# Learned estimates of DFT results for real and hypothetical materials (not calculations)

Calculations on lithium yttrium bismuth phosphide (Li$_9$Y$_7$BiP$_2$) in Pmm2 with ML-r²SCAN yield a reflectivity at 550 nm of 42 %.

With ML-r²SCAN, we obtain for the Mg-Ta-Co-W compound MgTaCoW in F$\bar{4}$3m a reflectivity at 550 nm of 54 %.